Surrogate-model predictions

Pm-3m MgAg(111) on Pm-3m LuMg(111) | ML-r2SCAN+rVV10 | ideal work of separation (W_sep): 2.5 J/m^2
I4/mmm NbGa3(101) on P-3m1 TiSe2(0001) | ML-r2SCAN+rVV10 | ideal work of separation (W_sep): 1 J/m^2
Immm V3B4(001) on Fm-3m ScSb(100) | ML-r2SCAN+rVV10 | ideal work of separation (W_sep): 3.6 J/m^2
trigonal Sc2C(01-11)/orthorhombic CaBr2(100) | ML-r2SCAN+rVV10 (remark: this method failed a lab check: work of separation) | ideal work of separation (W_sep): 0.4 J/m^2
P42/mnm ZnF2(100) on Fm-3m PbSe(100) | ML-r2SCAN+rVV10 | ideal work of separation (W_sep): 0.4 J/m^2
fcc Rh(100)/orthorhombic Ni3B(001) | ML-r2SCAN+rVV10 | ideal work of separation (W_sep): 5.3 J/m^2
Pm-3m ScPd3(100) on R-3m Ca2AsI(10-14) | ML-r2SCAN+rVV10 (remark: this method failed a lab check: work of separation) | ideal work of separation (W_sep): 1.5 J/m^2
orthorhombic Cu3Sn(001)/orthorhombic Ni2Ge(101) | ML-r2SCAN+rVV10 | ideal work of separation (W_sep): 2.6 J/m^2
Pca21 ZrO2(100) on Pca21 HfO2(100) | ML-r2SCAN+rVV10 | ideal work of separation (W_sep): 3.4 J/m^2
trigonal Sc2C(0001)/hexagonal ZnO(0001)A | ML-r2SCAN+rVV10 (remark: this method failed a lab check: work of separation) | ideal work of separation (W_sep): 5.5 J/m^2
P4/nmm InBi(001) on Fd-3m TiW(100) [bcc (100)] | ML-r2SCAN+rVV10 | ideal work of separation (W_sep): 2.5 J/m^2
I4/mmm NbGa3(001) on C2/c BiO2(100) | ML-r2SCAN+rVV10 (remark: this method failed a lab check: work of separation) | ideal work of separation (W_sep): 2.6 J/m^2